Estimates, from a fitted model

# ML-estimated fundamental band gap [eV]; ML-estimated room-temperature thermal conductivity [W/(m K)]
Ca₁.₉₇Sr₀.₀₃CdTeO₆ = 3.91 2.42
HfSnSe4 = 0.97 2.19
Lu₂CdS₃.₈Se₀.₂ (space group Fd-3m) = 2.51 2.80
Cd₀.₃Zn₀.₇SiP₂ = 2.16 11.1
La₅V₃O₁₅ = 3.33 2.95
Sc2FeSe4 (space group Fd-3m) = 1.32 2.41
Rb₃Sb₁.₇Bi₀.₃Cl₉ (space group P321) = 2.71 0.386
V0.3Cr0.7S = 0.72 3.40
KBr₀.₁Cl₀.₉ = 7.95 3.65
Rb3Y(BO3)2 = 5.08 1.57
SmInW2O9 = 3.69 2.09
Ge0.38Sn0.62S = 1.31 0.95
Sb₁.₇W₀.₃O₃ = 2.90 1.53
C₄H₁₉Cs₁₉Hg₇N₄Se₁₈.₉₈S₀.₀₂ = 2.08 0.456
K2Ga3CuO6 (space group C2/c) = 2.80 2.63
Pr0.4Sm0.6BSb2O8 = 3.53 3.47
In₀.₉₉Ga₀.₀₃As₀.₀₁P₀.₉₇ = 1.39 22.4
LiTaS3 = 1.15 1.53
Pr₃CrO₆Cl₃ = 2.14 1.72
Zn₀.₈₅Cd₀.₁₅Se = 2.44 4.00
Ba₂HgTe₅ (space group Pnma) = 0.94 0.468
Ti0.94Mn0.06BrO = 2.04 3.43
MgAl₄ZnO₈ (space group Fd-3m) = 6.87 9.4
GdFeSe3 = 0.60 1.31
GeLi₂MgO₄ = 6.01 7.8
LaFe₄As₁₁.₉₆P₀.₀₄ = 0.10 3.61
Ga₁.₀₅Sb₀.₉₅Se₀.₃ = 0.72 4.36
CuFe0.2Co0.8O2 = 1.38 5.2
CaZnPHO₅ (space group P2₁2₁2₁) = 6.02 1.94
SiI₃Br₇ = 1.91 0.60
CuAlP₂S₆ = 2.89 2.62
KErS₁.₂Se₀.₈ = 3.49 2.81